* a-Pr0.8Zr0.2O1.6 on a 4H-SiC substrate: ML-r2SCAN with hybrid band edges (remark: a learned potential made the glass; this method failed a lab check; 4f levels left out) electron barrier 0.03 eV
* monolayer WSi2N4/Ta2Se: ML-r2SCAN+rVV10 with HSE06 band edges (remark: this method failed a lab check) electron barrier 0.84 eV
* triclinic C17H15NNiO5S in P-1: ML-DFT-HSE06 predicted band gap 3.53 eV
* Cd(0001)/Nb2C(01−12) (anti-CdI2 type): ML-r2SCAN+rVV10 (remark: this method failed a lab check) work of separation 2.51 J/m²